Values estimated by a neural network (not first-principles results)

Task: estimate the ML-HSE06 + SOC result for Hg0.75Cd0.25S0.4375Te0.5625/In0.375Al0.625As0.6875Sb0.3125 on InP(001) (remark: this method failed a lab check).
Answer: Ec(In₀.₃₇₅Al₀.₆₂₅As₀.₆₈₇₅Sb₀.₃₁₂₅) - Ec(Hg₀.₇₅Cd₀.₂₅S₀.₄₃₇₅Te₀.₅₆₂₅) 1.16 eV

Task: estimate the ML-HSE06 + SOC result for the Ga₀.₃₇₅Al₀.₆₂₅Sb/AlP heterojunction on InP(110) (remark: this method failed a lab check).
Answer: Ec(AlP) - Ec(Al₀.₆₂₅Ga₀.₃₇₅Sb) -0.37 eV

Q: What does ML-HSE06 + SOC give for the GaSb₀.₅As₀.₅/Al₀.₃₇₅In₀.₆₂₅P heterojunction on AlAs₀.₆₈₇₅Sb₀.₃₁₂₅(001) (remark: this method failed a lab check)?
A: The Ec(In₀.₆₂₅Al₀.₃₇₅P) - Ec(GaAs₀.₅Sb₀.₅) is 0.26 eV.

Q: What does ML-HSE06 + SOC give for In0.375Ga0.625As/In0.5625Ga0.4375As0.3125Sb0.6875 on InP(001) (remark: this method failed a lab check)?
A: The Ec(In₀.₅₆₂₅Ga₀.₄₃₇₅As₀.₃₁₂₅Sb₀.₆₈₇₅) - Ec(In₀.₃₇₅Ga₀.₆₂₅As) is 0.37 eV.

Q: What does ML-HSE06 + SOC give for Hg0.375Cd0.125Mg0.5Te/Zn0.4375Cd0.5625Te on Zn0.4375Cd0.5625Te(110) (remark: this method failed a lab check)?
A: The Ec(Zn₀.₄₃₇₅Cd₀.₅₆₂₅Te) - Ec(Hg₀.₃₇₅Cd₀.₁₂₅Mg₀.₅Te) is 0.18 eV.

Task: estimate the ML-HSE06 + SOC result for the GaAs/Hg₀.₀₆₂₅Zn₀.₉₃₇₅S₀.₈₁₂₅Te₀.₁₈₇₅ heterojunction on ZnSe₀.₉₃₇₅Te₀.₀₆₂₅(001) (remark: this method failed a lab check).
Answer: Ec(Hg₀.₀₆₂₅Zn₀.₉₃₇₅S₀.₈₁₂₅Te₀.₁₈₇₅) - Ec(GaAs) 0.10 eV

Q: What does ML-HSE06 + SOC give for the Sn₀.₀₆₂₅Si₀.₉₃₇₅/Al₀.₉₃₇₅In₀.₀₆₂₅As heterojunction on In₀.₃₁₂₅Al₀.₆₈₇₅P(001) (remark: this method failed a lab check)?
A: The Ec(In₀.₀₆₂₅Al₀.₉₃₇₅As) - Ec(Si₀.₉₃₇₅Sn₀.₀₆₂₅) is 0.38 eV.

Task: estimate the ML-HSE06 + SOC result for Al0.1875Ga0.8125As/In0.8125Ga0.1875P on In0.0625Al0.9375As(001) (remark: this method failed a lab check).
Answer: Ec(In₀.₈₁₂₅Ga₀.₁₈₇₅P) - Ec(Al₀.₁₈₇₅Ga₀.₈₁₂₅As) -0.18 eV

Q: What does ML-HSE06 + SOC give for the CdS₀.₂₅Se₀.₅₆₂₅Te₀.₁₈₇₅/Ga₀.₁₂₅Al₀.₈₇₅Sb heterojunction on InP(001) (remark: this method failed a lab check)?
A: The Ec(Al₀.₈₇₅Ga₀.₁₂₅Sb) - Ec(CdS₀.₂₅Se₀.₅₆₂₅Te₀.₁₈₇₅) is 0.98 eV.

Task: estimate the ML-HSE06 + SOC result for the GaN/In₀.₁₂₅Al₀.₆₂₅Ga₀.₂₅N heterojunction on AlN(0001) (remark: this method failed a lab check).
Answer: Ec(In₀.₁₂₅Al₀.₆₂₅Ga₀.₂₅N) - Ec(GaN) 0.25 eV

Task: estimate the ML-HSE06 + SOC result for the Al₀.₂₅In₀.₇₅P/Si heterojunction on In₀.₂₅Ga₀.₇₅As(001) (remark: this method failed a lab check).
Answer: Ec(Si) - Ec(In₀.₇₅Al₀.₂₅P) -0.78 eV

Q: What does ML-HSE06 + SOC give for the GaAs/Sn₀.₀₆₂₅Ge₀.₉₃₇₅ heterojunction on GaAs(001) (remark: this method failed a lab check)?
A: The Ec(Ge₀.₉₃₇₅Sn₀.₀₆₂₅) - Ec(GaAs) is -0.07 eV.

Task: estimate the ML-HSE06 + SOC result for the In₀.₀₆₂₅Al₀.₉₃₇₅As₀.₀₆₂₅P₀.₉₃₇₅/Al₀.₇₅In₀.₂₅P heterojunction on GaAs(001) (remark: this method failed a lab check).
Answer: Ec(In₀.₂₅Al₀.₇₅P) - Ec(In₀.₀₆₂₅Al₀.₉₃₇₅As₀.₀₆₂₅P₀.₉₃₇₅) 0.15 eV

Q: What does ML-HSE06 + SOC give for the Ga₀.₀₆₂₅Al₀.₉₃₇₅P/AlP₀.₄₃₇₅As₀.₅₆₂₅ heterojunction on GaP(001) (remark: this method failed a lab check)?
A: The Ec(AlAs₀.₅₆₂₅P₀.₄₃₇₅) - Ec(Al₀.₉₃₇₅Ga₀.₀₆₂₅P) is 0.01 eV.

Task: estimate the ML-HSE06 + SOC result for the GaP/GaP₀.₉₃₇₅As₀.₀₆₂₅ heterojunction on Al₀.₇₅Ga₀.₂₅As(001) (remark: this method failed a lab check).
Answer: Ec(GaAs₀.₀₆₂₅P₀.₉₃₇₅) - Ec(GaP) 0.03 eV

Q: What does ML-HSE06 + SOC give for the Ge₀.₉₀₆₂₅Si₀.₀₉₃₇₅/Ga₀.₇₅Al₀.₂₅As heterojunction on GaAs(110) (remark: this method failed a lab check)?
A: The Ec(Al₀.₂₅Ga₀.₇₅As) - Ec(Si₀.₀₉₃₇₅Ge₀.₉₀₆₂₅) is 0.18 eV.